crystal & functional & density (d) [g/cm3] \\
\hline
melt-quenched amorphous Si0.48Al0.39Ta0.13OxNy (N/(N+O) = 0.3) & an ML model of a learned potential & 3.6 \\
melt-quenched amorphous Si0.69Al0.22Sc0.09O1.845 & an ML model of a learned potential & 2.4 \\
melt-quenched amorphous Ga16Ge17Sb6Se61 & an ML model of a learned potential & 4.6 \\
melt-quenched amorphous Ta0.51Si0.49OxNy (N/(N+O) = 0.28) & an ML model of a learned potential & 5.2 \\
melt-quenched amorphous Mg0.53Al0.24Si0.23O1.35 & an ML model of a learned potential & 2.8 \\
amorphous As37Ge28Ga6Te29 & an ML model of a learned potential & 5.1 \\
melt-quenched amorphous Ge59Te41 & an ML model of a learned potential & 5.3 \\
melt-quenched amorphous Si0.95Y0.05O1.975 & an ML model of a learned potential & 2.3 \\
melt-quenched amorphous Ge11Se89 & an ML model of a learned potential & 4.0 \\
melt-quenched amorphous S63Sb37 & an ML model of a learned potential & 4.0 \\
amorphous Al57Si36Ti7 oxide & an ML model of a learned potential & 2.6 \\
a-As28Ga72 & an ML model of a learned potential & 4.8 \\
amorphous Si15As3Sb4Te78 & an ML model of a learned potential & 5.1 \\
melt-quenched amorphous As39Ge32S29 & an ML model of a learned potential & 4.0 \\
melt-quenched amorphous Si0.91Ti0.09OxNy (N/(N+O) = 0.14) & an ML model of a learned potential & 2.4 \\
melt-quenched amorphous As13Ge10Se62Si15 & an ML model of a learned potential & 3.6 \\
melt-quenched amorphous Ge17Si16Te67 & an ML model of a learned potential & 4.8 \\
melt-quenched amorphous Si0.71Ta0.26Al0.03OxNy (N/(N+O) = 0.39) & an ML model of a learned potential & 4.2 \\
melt-quenched amorphous Sc0.44Si0.3Ta0.16Al0.1O1.81 & an ML model of a learned potential & 4.0 \\
melt-quenched amorphous Al0.74Si0.18Sr0.08O1.55 & an ML model of a learned potential & 2.9 \\
melt-quenched amorphous Si0.6Al0.32Y0.08O1.8 & an ML model of a learned potential & 2.6 \\
amorphous Ge45Ga13Se42 & an ML model of a learned potential & 4.8 \\
melt-quenched amorphous Mg0.52Al0.25Ta0.16Si0.07O1.435 & an ML model of a learned potential & 4.2 \\
melt-quenched amorphous As62S32Te6 & an ML model of a learned potential & 3.8 \\
melt-quenched amorphous La0.44Si0.3Mg0.26O1.52 & an ML model of a learned potential & 4.7 \\
amorphous Ga35Sb10Te55 & an ML model of a learned potential & 5.3 \\
amorphous Ge31As22S47 & an ML model of a learned potential & 3.4 \\
melt-quenched amorphous Ga15Se80Si5 & an ML model of a learned potential & 4.1 \\
amorphous As15Sb6Te40Ge39 & an ML model of a learned potential & 5.3 \\
melt-quenched amorphous Mg0.45Al0.29Si0.26O1.405 & an ML model of a learned potential & 2.7 \\
melt-quenched amorphous Si0.67La0.25Y0.04Ti0.04OxNy (N/(N+O) = 0.28) & an ML model of a learned potential & 3.9 \\
amorphous La60Si31Ti9 oxide & an ML model of a learned potential & 5.1 \\